# Properties predicted by machine learning for materials that may not exist (not simulated directly)

ML-r2SCAN run on CuZn contact to Si (100), with interfacial Ir finished: energy per unit interface area = 0.64 J m-2
ML-r2SCAN run on MgRh contact to InGaP2 (001) finished: energy per unit interface area = -0.23 J m-2